ML estimates for materials that may not exist

With ML-r2SCAN on a learned potential's paths, we obtain for B vacancy migration in Gd5Sc6Zn3Si4B18 (space group Pmma, No. 51) (path: the easiest) a migration barrier of 1.88 eV.
With ML-r2SCAN on a learned potential's paths, we obtain for N migration by the vacancy mechanism in Co2NbN2 (space group C2/m) (path: the easiest) a migration barrier of 1.65 eV.
With ML-r2SCAN on a learned potential's paths, we obtain for H migration by the interstitial mechanism in CeNiGeH (space group Pnma) (path: the easiest) a migration barrier of 0.37 eV.
With ML-HSE06 on a learned potential's paths, we obtain for Cd vacancy migration in Hg2CdS3 (space group Cc, No. 9) (ion charge: 2, path: the easiest) a migration barrier of 0.83 eV.